Surrogate-model predictions

Compound & Space group & System & Functional & Remark & Result \\
\hline
cubic BN & - & O_N substitutional defect and a single La atom replacing B on neighbouring sites & ML-HSE06 & shallow levels aren't counted & (+1/0) level measured from the valence band maximum 4.83 eV \\
InGaZnO4 & P2/m & one F atom in place of a host O atom with one Te atom in place of a host O atom as its nearest neighbour, an ordered alloy & ML-predicted HSE06 & shallow levels aren't counted & (+3/+1) level measured from the valence band maximum 0.83 eV \\
Cu2O & Pn-3m & La on Cu's site next to Re on Cu's site & ML-HSE06 & shallow levels aren't counted & +1/0 thermodynamic level (from VBM) 1.63 eV \\
bulk 2H-MoS2 & - & O on S's site next to interstitial Be & ML-estimated HSE06 & shallow levels aren't counted & ε(+1/0) − E_V 1.21 eV \\